| Compound | Symmetry | Functional | Result |
|---|---|---|---|
| Mg2HfSiO6 | P21, No. 4 | ML-DD-r2SCANH with spin-orbit coupling | excess of the least direct gap over the band gap by DD-r2SCANH 0.038 eV |
| C2/c CaGa4O7(100) on Pm-3m BaSnO3(110) | - | ML-r2SCAN+rVV10 | shortest distance across 1.85 Å |
| Fm-3m Ir(111) on Pnna BiTaO4(010) | - | ML-r2SCAN+rVV10 | shortest distance across 2.66 Å |
| Na2Ba3(P2O7)2 | P21/m | ML-r2SCAN shifted to the HSE06 gap | birefringence at 589 nm 0.0119 |
| Pu2H2Br3F | P3m1 | ML-r2SCAN+rVV10 shifted to the HSE06 gap | efficiency of an ideal solar cell 0.5 μm thick by direct absorption 2.9 % |
| Sb2Te2O7 | C2/m, No. 12 | ML-r2SCAN+rVV10 | Young's modulus 49.2 GPa |
| CaZrCo2Ga | I-4m2 | ML-r²SCAN | reflectance (550 nm) 52.3 % |
| Mg3RhCu | Cmcm | ML-r²SCAN | interband ε2 (1 eV) 24.7 |